Crystal & Space group & Method & Bulk modulus [GPa] \\
\hline
Ta$_2$TiCo$_4$Pd$_7$ & No. 10 & ML-DFT-r2SCAN & 196 \\
Zr$_4$C$_2$Te & No. 15 & ML-DFT-r2SCAN & 140 \\